Nb4PdZn (P4/mmm) by ML-r²SCAN => Drude plasma frequency 4.9 eV
Ag2AsS2 (C2/m) by ML-r2SCAN+rVV10 => Drude plasma frequency 2.2 eV
Ba3Mg7Al2Zn6Sn2 (R-3m) by ML-r²SCAN => Drude plasma frequency 3.2 eV
molybdenum trisulfide (MoS3) (No. 194) by ML-r2SCAN, from the Fermi surface => ⟨ħω_p⟩ 1.8 eV
Y2ZnAl (P63mc) by ML-r²SCAN => Drude plasma frequency 2.9 eV
La7Hf (No. 225) by ML-r²SCAN => Drude plasma frequency 3.4 eV
Zr3NiSi2 (No. 62) by ML-r²SCAN => Drude plasma frequency 2.2 eV
Ni3Ga2Al (No. 164) by ML-r²SCAN => Drude plasma frequency 6.9 eV
Sc2ZnIn2 (No. 12) by ML-r²SCAN => Drude plasma frequency 3.0 eV
TiNb3Mn8 (No. 8) by ML-r²SCAN => Drude plasma frequency 1.6 eV
RbZr3Mn9N10 (No. 44) by ML-r²SCAN => Drude plasma frequency 1.3 eV
TiV6O8F6 (No. 12) by ML-r²SCAN => Drude plasma frequency 0.5 eV
Ba6Ni4Pt15O5 (No. 189) by ML-r²SCAN => Drude plasma frequency 2.1 eV
Y2AuAl2 (P4/mbm) by ML-r²SCAN => Drude plasma frequency 3.2 eV
CoAlSi (No. 25) by ML-r²SCAN => Drude plasma frequency 4.6 eV
Mn3Sn (No. 139) by ML-r²SCAN => Drude plasma frequency 3.5 eV
Cu2W2Ni (No. 139) by ML-r²SCAN => Drude plasma frequency 5.0 eV
SrCu4P3 (No. 63) by ML-r²SCAN => Drude plasma frequency 3.6 eV
Ta3FeAl3Si2 (No. 189) by ML-r²SCAN => Drude plasma frequency 2.1 eV
Mg2CoPtAu2 (No. 187) by ML-r²SCAN => Drude plasma frequency 4.1 eV
LaAu2Sn (P63/mmc) by ML-r²SCAN => Drude plasma frequency 4.3 eV
Ti5TaZn4 (No. 123) by ML-r²SCAN => Drude plasma frequency 2.7 eV
Sc4TaIn (No. 12) by ML-r²SCAN => Drude plasma frequency 2.2 eV
Ca6GaSe3O2 (No. 12) by ML-r²SCAN => Drude plasma frequency 2.0 eV